Surrogate-model predictions

ML-predicted HSE06 run on hafnon, HfSiO4, magnesium in place of one hafnium atom next to yttrium on the hafnium site finished: binding energy (positive if they attract) (Fermi level at the conduction band's bottom) = -0.6 eV
ML-estimated HSE06 run on α-Al2O3 (R-3c), Nb at an Al site next to Sc in place of one Al atom finished: fixed-charge binding energy (q = -2) = 0.97 eV